The numbers that follow are not calculations or measurements: all are machine-learned estimates of what the specified method would give. Some random noise has been added.

Entry for N in an interstitial position complexed with Pd in an interstitial position in rutile tin dioxide (P4_2/mnm): ML-predicted DFT-HSE06 binding energy (positive if they attract) (between neutral defects) = about 2.8 eV.
In the ML-predicted DFT-r2SCAN description of Fe at an interstitial site at the interface of ScB2 on Ge(100) (remark: an idealized interface), the segregation energy is -3.1 eV.
With the ML-predicted DFT-r2SCAN functional, the dopant segregation energy (positive if the dopant prefers the semiconductor interior to every interface site) for a substitutional Al atom at the boundary between Ge(110) and a film of ScB12 (remark: an idealized interface) works out to -0.4 eV.
Within ML-predicted DFT-HSE06, the binding energy (positive if they attract) (between neutral defects) for the (Cd_Si + Pt_Si) complex in elemental silicon (Si) comes to 0.68 eV.
Density functional theory with ML-predicted DFT-HSE06 puts the binding energy (positive if they attract) (between neutral defects) for the (N_Se + Ta_i) complex in cubic ZnSe at 3.41 eV.
With exchange and correlation described by ML-predicted DFT-HSE06, the pair binding energy (> 0 is attractive) for neutral defects for the complex formed by palladium substituting for silicon and phosphorus substituting for oxygen (PdSi–PO) in sinoite (disilicon dinitride oxide) is 3.5 eV.
The ML-predicted DFT-r2SCAN value of the relaxed separation work for a layer of Mo(110) on a substrate of X1 oxyorthosilicate-structured La2SiO5(-101) with P impurities at 6.2e14 cm⁻² sandwiched between them (remark: not checked against measurements) is about 0.23 J m⁻².
